Y2Pd3AuMg4 (P-4m2) by ML-r²SCAN → reflectance (650 nm) 75.9 %
Sr2AuAl (Cmcm) by ML-r²SCAN → reflectance (650 nm) 60.9 %
GdRu2Si2 (I4/mmm) by ML-r²SCAN → reflectance (650 nm) 46.2 %
H3IrBr8 (R-3m) by ML-r²SCAN+rVV10 → reflectance (650 nm) 9.6 %